Values estimated by a neural network (not simulated directly):

Q: What does ML-r²SCAN+rVV10 give for fergusonite calcium molybdenum oxide?
A: The conduction-band density-of-states effective mass is 4.1 m_0.

Task: estimate the ML-r²SCAN+rVV10 result for a cubic PbTe (100)/monoclinic MgGeO3 (110) stack.
Answer: interface dipole Δ 0.01 eV

Task: estimate the ML-r²SCAN+rVV10 result for ZrSbSe4 in C2/m.
Answer: ω_p,max 3.39 eV

Task: estimate the ML-DFT-r2SCAN result for Ta2W2C3 in I4/mmm, #139.
Answer: interconnect figure of merit ρλ 10.8 ×10⁻¹⁶ Ω m²